{"formula": "K₂UBr₅", "sg": "Pnma, no. 62", "xc": "ML-r2SCAN+U+rVV10 shifted to the HSE06 gap", "onset of direct absorption at 1 per μm [eV]": 3.20}
{"formula": "K2MnCrCl6", "sg": "I4/m", "xc": "ML-r2SCAN+U+rVV10 shifted to the HSE06 gap", "onset of direct absorption at 1 per μm [eV]": 3.25}